Rough figures, taken from calculations and perturbed at random

Q: What does approximate HSE06 give for Mg on Si's site next to Sc on Si's site in 4H-SiC (P63mc)?
A: The binding energy (positive if they attract) (Mg_Si(0) + Sc_Si(-1) → Mg_Si–Sc_Si(-1)) is 0.27 eV.

Task: estimate the approximate HSE06 result for substitutional La on the Hf site complexed with substitutional Sr on the Hf site (LaHf–SrHf) in ZrHfO4 (Pc) (ordered arrangement of the alloy atoms).
Answer: binding energy (positive if they attract) (between neutral defects) 0.85 eV

Task: estimate the approximate HSE06 result for substitutional N on the O site complexed with substitutional Sn on the Hf site (NO–SnHf) in monoclinic HfO2.
Answer: binding energy (positive if they attract) (between neutral defects) 0.17 eV

Q: What does approximate HSE06 give for substitutional Pt complexed with substitutional Sb (PtSi–SbSi) in Si (remark: at or just beyond a band edge in HSE06)?
A: The transition level above valence band (+2/+1) is 0.02 eV.